Surrogate-model predictions

| crystal | system | method | remark | ε(-1/-3) referenced to the valence band edge [eV] |
|---|---|---|---|---|
| ferroelectric orthorhombic HfO2 | nearest-neighbor pair of Sr substituting for Hf and substitutional I on the O sublattice | ML-predicted HSE06 | shallow levels aren't counted | 5.32 |